compound  space group  case  theory  remark  result
monoclinic Bi6HfO8(PO4)2  C2, #5  nitrogen-for-oxygen substitution, in the growth environment that most promotes this defect  ML-r²SCAN with HSE06 band edges  further charges may be stable  formation energy in the +2 charge state with the Fermi level at the valence band maximum 1.18 eV
CaIr2Rh3  Cmcm  -  ML-DFT-r2SCAN  -  lowest principal unscreened plasma frequency 3.45 eV
tetragonal MgZr  P4/mmm, #123  -  ML-DFT-PBEsol  -  net magnetization 0.000 Bohr magnetons per atom
tetragonal Ti2SiGeMo2  P-42m, #111  -  ML-DFT-r2SCAN  -  Poisson ratio 0.308
Mo2Os3Zn  P4/mmm  -  ML-DFT-r2SCAN  probably metallic, and in good metals electrons carry most of the heat  amorphous limit of the lattice thermal conductivity 1.04 W/mK
orthorhombic YU2Ge  Pmmm, #47  -  ML-DFT-r2SCAN  -  C11 145 GPa
tetragonal ScPd6Ge  P4/mmm, #123  -  ML-DFT-r2SCAN  -  unscreened intraband plasma energy 3.67 eV
monoclinic BaHoBiS4  C2/m, #12  sulfur monovacancy, in the growth environment that most promotes this defect  ML-r²SCAN+rVV10 with HSE06 band edges  further charges may be stable  formation energy in the +2 charge state with the Fermi level at the valence band maximum -1.67 eV
rhombohedral La12ScGa3  R-3m, #166  -  ML-DFT-r2SCAN  -  cohesive energy per atom 3.96 eV/atom
tetragonal CdIn2Sn  P4/mmm, #123  -  ML-r²SCAN+rVV10  -  imaginary dielectric function ε2 (interband only) at 3 eV 5.14
CrCu5Ga2  P4/mmm  -  ML-DFT-r2SCAN  -  imaginary dielectric function ε2 (interband only) at 1 eV 38.3
cubic lithium sulfide (110) on an α-AlAsO4(01-12) substrate  -  -  ML-r²SCAN+rVV10 with HSE06 band edges  -  CBM of Li2S relative to AlAsO4 0.89 eV
monoclinic Sc6Sb5S  C2/m, #12  -  ML-r²SCAN+rVV10  -  ρ × λ (worst axis) 37.1 ×10⁻¹⁶ Ω m²
tetragonal BaCa4Zn  P4/mmm, #123  -  ML-DFT-r2SCAN  -  C13 12 GPa
SrAgPS3  Pbam  -  ML-r²SCAN shifted to the HSE06 gap  -  n at 589 nm 2.54
CaCu5-type YCo5(10-10)/tetragonal yttrium disilicide (001) interface  -  -  ML-r²SCAN+rVV10  -  shortest film–substrate distance 2.24 Å